| crystal | symmetry | method | result |
|---|---|---|---|
| zinc metatitanate | P312, trigonal | ML-r2SCAN | r2SCAN-calculated ε_inf 5.45 |
| GaMnS₇Y₃ | P6₃, hexagonal | ML-r2SCAN and HSE06 | high-frequency dielectric constant ε_∞ 6.40 |
| Ag₆MgO₄ | P2₁/m, monoclinic | ML-r2SCAN | high-frequency dielectric constant ε_∞ 7.45 |
| HfO₆RbSrTa | F4̄3m, cubic | ML-r2SCAN | r2SCAN-calculated ε_inf 4.41 |
| Pb2AgCuTe2F2 | P-31m | ML-r2SCAN | high-frequency dielectric constant ε_∞ 10.8 |
| Bi₆In₂Se₂₂W₇ | P1̄, triclinic | ML-HSE06 | high-frequency dielectric constant ε_∞ 12.4 |
| Na3V13Cu2O36 | P21/m | ML-r2SCAN | r2SCAN-calculated ε_inf 4.92 |
| AgNa₂NbS₄ | P1, triclinic | ML-r2SCAN | r2SCAN-calculated ε_inf 4.59 |